Estimated by a model fitted to DFT

crystal, case, theory, remark, result
polar orthorhombic HfO2, Mg_Hf substitution paired with W substituting for Hf, ML-estimated HSE06, shallow levels aren't counted, "+3/+2 level, VBM-referenced 0.41 eV"
α-Al2O3, W on Al's site next to Y on Al's site, surrogate HSE06, shallow levels aren't counted, transition level for +2/+1 relative to the VBM 3.41 eV
4H-SiC, vacant C site and P at a site normally held by Si side by side, ML-estimated HSE06, shallow levels aren't counted, "+1/0 level, VBM-referenced 1.88 eV"
silicon, Se_Si-Fe_i complex, ML-estimated HSE06, shallow levels aren't counted, transition level above valence band (+2/+1) 0.47 eV
diamond, B on C's site next to Te on C's site, surrogate HSE06, shallow levels aren't counted, thermodynamic 0/-1 level above the valence band 4.54 eV
cubic BN, substitutional As on the N site in the first coordination shell of Mg on the B sublattice, ML-estimated HSE06, shallow levels aren't counted, ε(+2/+1) referenced to the valence band edge 0.68 eV
α-quartz SiO2, nearest-neighbor pair of substitutional Nb on the Si sublattice and a Ca atom occupying a Si site, ML-estimated HSE06, shallow levels aren't counted, thermodynamic charge transition level (+2/+1) from the valence band 0.22 eV